triclinic C17H13AgClN3S (space group P-1) by ML-r²SCAN+rVV10 -> electron effective mass m* 6 m0
Na3NpO4 (space group I-42m) by ML-DFT-r2SCAN -> electron effective mass m* 13 m0